Estimated by a model fitted to DFT

## P63/mmc Tm(0001) on P63/mmc Ta4AlC3(0001)
estimated r²SCAN+rVV10 results
W_sep: 3.55 J/m2

## PdGe(111)/RuAl(110)
estimated r²SCAN+rVV10 results
W_sep: 3.43 J/m2